Surrogate-model predictions

ML-HSE06 predicts that the complex formed by a silver-for-hafnium substitution and a selenium-for-oxygen substitution in m-HfO2 has a binding energy for (Ag_Hf-Se_O)^{+} formed from Ag_Hf^{-} + Se_O^{2+} (positive = bound) of 3.45 eV.